Machine-learning estimates (not calculations):

compound; space group; case; functional; remark; result
Sn4Mg7(110); Immm; -; ML-r2SCAN+rVV10; -; surface energy 0.6 J/m2
amorphous Y22.6Si13.5Sr1.5O62.4; -; -; ML-r²SCAN; a learned potential made the glass; formation energy -3.5 eV/atom
ThRh3; P63/mmc; (10-13) surface; ML-r²SCAN; -; surface energy 1.9 J/m2
Au5Rh5La2; Pmmm; -; ML-r²SCAN; -; plasma frequency 3.7 eV